Machine-learning estimates for materials that may not exist (not first-principles results):

When Hf3Si2 on AlN(000-1) is calculated with ML-r²SCAN with HSE06 band edges (remark: this method failed a lab check), the barrier height Φ_Bn is 2.38 eV.
When a Cu(100) contact on CuPN₂(100) is calculated with ML-r²SCAN+rVV10 with HSE06 band edges (remark: this method failed a lab check), the barrier height Φ_Bn is 2.30 eV.
When Pd(100)/Gd₂BiO₂(001), coincidence cell 2 is calculated with ML-r²SCAN+rVV10 (remark: this method failed a lab check), the interfacial work of separation is 3.82 J/m^2.
We ran ML-r²SCAN with HSE06 band edges on the Zr₂Si/AlN(0001) contact (remark: this method failed a lab check) and found that its barrier height Φ_Bn is 2.48 eV.